Rough figures, taken from calculations and perturbed at random

approximate HSE06 gives substitutional F on the O sublattice in polar orthorhombic HfO2 a +1/-1 charge-state transition energy above the VBM of 5.42 eV.